Q: What does an ML model of the study of a defect (r2SCAN+rVV10, against HSE06's band edges) give for the point defect Cr_Na in tetragonal AlCd2NaSe4 (No. 121) (remark: further charges may be stable)?
A: The defect's formation energy in mid-gap, under the growth that favours it is 0.81 eV.

Q: What does ML-r2SCAN+rVV10 give for orthorhombic Ga2ZnO4 (No. 62) (remark: without LO-TO splitting)?
A: The highest zone-center phonon is 741 cm⁻¹.

Task: estimate the ML-r2SCAN+rVV10 result for Pmmn Cu3Al(100) on Fd-3m Si(100) (remark: this method failed a lab check).
Answer: work of separation 2.41 J/m²

Q: What does an ML model of a dielectric-dependent hybrid with spin–orbit coupling give for the interface of β-(In0.125Ga0.875)2O3 with β-Al1.25In0.5Ga0.25O3 on β-Al1.25In0.5Ga0.25O3(010) (remark: this method failed a lab check)?
A: The hole barrier from the first layer into the second is 0.12 eV.

Task: estimate the ML-r2SCAN with HSE06's shift result for amorphous Si68Nb15Zr9Ti8 oxide (remark: a learned potential made the glass; this method failed a lab check).
Answer: predicted Tauc gap 4.80 eV

Q: What does ML-r2SCAN meta-GGA give for monoclinic ScBiCs2S4 (No. 10)?
A: The hole mass is 0.80 m_e.

Task: estimate the ML-r2SCAN meta-GGA result for triclinic V4Fe2Ge4PtAu (No. 1).
Answer: bulk modulus 131 GPa

Task: estimate the ML-HSE06 hybrid DFT result for the (10-14) rhombohedral BiCoLa2O6 surface (No. 148) (from the bulk band edges).
Answer: ionization energy 5.71 eV

Q: What does ML-r2SCAN with HSE06 band edges give for Cu on Cd's site in Cu2CdSiS4 (I-42m) (in the growth that favours it most) (remark: further charges may be stable)?
A: The formation energy with Fermi level in mid gap is -0.09 eV.

Q: What does ML-r2SCAN+rVV10 with HSE06 band edges give for I41/amd YSi2(103) on Pcca BiGaO3(001) (remark: this method failed a lab check)?
A: The electron barrier is 0.40 eV.

Q: What does ML-r2SCAN meta-GGA give for tetragonal Ir10ZrSi2 (No. 129)?
A: The predicted band gap is 0.00 eV.

Q: What does ML-r2SCAN meta-GGA give for the (331) surface of ThCu4Au (F-43m)?
A: The surface energy is 1.59 J/m².

Task: estimate the ML-HSE06 with spin–orbit coupling result for In0.25Ga0.75As/In0.25Al0.75As on AlAs(001) (remark: this method failed a lab check).
Answer: electron barrier from the first layer into the second 0.46 eV

Q: What does ML-r2SCAN+rVV10 with HSE06 band edges give for a film of CaMoO4(001) [I4_1/a] on SrWO4(001) [I4_1/a]?
A: The valence offset (film less substrate) is 0.04 eV.

Task: estimate the ML-r2SCAN meta-GGA result for orthorhombic VCu2RbSeS3 (No. 40).
Answer: hole mass 1.43 m_e

Q: What does ML-r2SCAN meta-GGA give for orthorhombic GaLa2Bi (No. 63)?
A: The plasma frequency is 1.84 eV.